Estimates for ideal, clean interfaces

According to ML-r²SCAN+rVV10, copper(II) sulfide (0001)/calcium fluoride (110) (remark: this method failed a lab check: work of separation) has an ideal work of separation of 0.5 J m-2.

According to ML-r²SCAN+rVV10, Pm-3m ScAl3(110) on Fd-3m C(110) (remark: this method failed a lab check: work of separation) has an ideal work of separation of 3.66 J m-2.

According to ML-r²SCAN+rVV10, Fm-3m TiN(100) on Fm-3m LaTe(100) has an ideal work of separation of 0.85 J m-2.

According to ML-r²SCAN+rVV10, Pm-3m MgAu(110) on Ia-3 Ho2O3(110) (remark: this method failed a lab check: work of separation) has an ideal work of separation of 1.22 J m-2.

At the ML-r²SCAN+rVV10 level, iron(110)/ErNiSb(110) (remark: this method failed a lab check: work of separation) shows an ideal work of separation of 2.93 J m-2.

According to ML-r²SCAN+rVV10, P-43m Cu3NbSe4(100) on I-42d CaGeN2(001) has an ideal work of separation of 1.08 J m-2.

At the ML-r²SCAN+rVV10 level, titanium silicon carbide (101̄2)/iron trigallide (101) (remark: this method failed a lab check: work of separation) shows an ideal work of separation of 2.64 J m-2.

According to ML-r²SCAN+rVV10, tantalum dioxide (110)/body-centered cubic tungsten(110) has an ideal work of separation of 2.87 J m-2.

According to ML-r²SCAN+rVV10, zinc telluride (110)/indium phosphide (100) has an ideal work of separation of 0.68 J m-2.

At the ML-r²SCAN+rVV10 level, P42/nmc Nb4O5(101) on I4/mmm In(101) shows an ideal work of separation of 1.48 J m-2.

According to ML-r²SCAN+rVV10, platinum monogermanide (001)/Hf₂Te(001) has an ideal work of separation of 1.56 J m-2.

According to ML-r²SCAN+rVV10, A15 tungsten(110)/InGaAs₂(100) [zincblende (110)] (remark: this method failed a lab check: work of separation) has an ideal work of separation of 2.89 J m-2.

At the ML-r²SCAN+rVV10 level, molybdenum digermanide (001)/iridium oxide (100) shows an ideal work of separation of 3.24 J m-2.

At the ML-r²SCAN+rVV10 level, Fm-3m TaN(100) on Fm-3m LuN(100) (remark: this method failed a lab check: work of separation) shows an ideal work of separation of 1.29 J m-2.

According to ML-r²SCAN+rVV10, ruthenium aluminide (100)/indium(110) has an ideal work of separation of 4.19 J m-2.

According to ML-r²SCAN+rVV10, hexagonal boron nitride (0001)/lead sulfide (111) has an ideal work of separation of 0.25 J m-2.

At the ML-r²SCAN+rVV10 level, VTc(110)/cuprous oxide (110) (remark: this method failed a lab check: work of separation) shows an ideal work of separation of 2.91 J m-2.

At the ML-r²SCAN+rVV10 level, tin(110)/lead sulfide (111) (remark: this method failed a lab check: work of separation) shows an ideal work of separation of 0.53 J m-2.

According to ML-r²SCAN+rVV10, Cmcm TiSi2(001) on Fm-3m NdSe(100) has an ideal work of separation of 1.52 J m-2.

At the ML-r²SCAN+rVV10 level, niobium(110)/CoSn(101̄0) shows an ideal work of separation of 3.59 J m-2.

At the ML-r²SCAN+rVV10 level, FeSi-structured rhodium silicide (110) covered by chromium(110) (remark: this method has passed no lab check, and failed one on pairs that react) shows an ideal work of separation of 3.67 J m-2.

At the ML-r²SCAN+rVV10 level, V₃Sn(110)/Nb₂Se(001) shows an ideal work of separation of 3 J m-2.

According to ML-r²SCAN+rVV10, dititanium oxide (011̄1)/niobium carbide (100) has an ideal work of separation of 2.96 J m-2.

According to ML-r²SCAN+rVV10, titanium digermanide (111)/NbBO₄(110) (remark: this method failed a lab check: work of separation) has an ideal work of separation of 0.81 J m-2.

At the ML-r²SCAN+rVV10 level, zirconium pentatelluride (010)/vanadium diboride (101̄1) shows an ideal work of separation of 0.7 J m-2.

According to ML-r²SCAN+rVV10, rock salt-structured calcium oxide (110) covered by hafnium(0001) (remark: this method failed a lab check: a work of adhesion's change between two substrates) has an ideal work of separation of 2.14 J m-2.

According to ML-r²SCAN+rVV10, Ti₆O(0001)/t-ZrO₂(001) (remark: this method failed a lab check: work of separation) has an ideal work of separation of 3.32 J m-2.

At the ML-r²SCAN+rVV10 level, Pd₃Sn(100)/copper indium diselenide (101) (remark: this method failed a lab check: work of separation) shows an ideal work of separation of 1.89 J m-2.

According to ML-r²SCAN+rVV10, Ta₃AlC₂(0001)/AgScO₂(0001) (remark: this method failed a lab check: work of separation) has an ideal work of separation of 2.53 J m-2.

At the ML-r²SCAN+rVV10 level, V₃B₄(001)/chromium(100) shows an ideal work of separation of 6.55 J m-2.

At the ML-r²SCAN+rVV10 level, AuSn(0001)/titanium diboride (0001) shows an ideal work of separation of 3.82 J m-2.

At the ML-r²SCAN+rVV10 level, YIr₂(111)/Ba₃Nb₂O₈(0001) (remark: this method failed a lab check: work of separation) shows an ideal work of separation of 1.21 J m-2.